Estimates, from a fitted model

# ML-estimated melting temperature [kelvin]; ML-estimated atomic volume [Å³]; ML-estimated bulk modulus [GPa]; ML-estimated highest phonon frequency [cm⁻¹]; ML-estimated indentation hardness [gigapascals]
Sc0.9Yb1.1Si2O7 = 2200 12.08 160 1100 10.6
SmRb3I6 = 890 48.7 10 140 0.472
TiSbPt = 1600 19.29 140 230 5.1
SbS = 870 25.5 27 300 1.00
MgSnP2 = 1200 24.7 63 370 4.84
Pmmm Al3CuFe4 = 1500 12.36 150 360 4.71
P-3m1 Zr0.97S0.02Se1.98 = 1600 25.1 36 260 1.70
Tl9SbSe6 = 720 29.4 23 180 0.76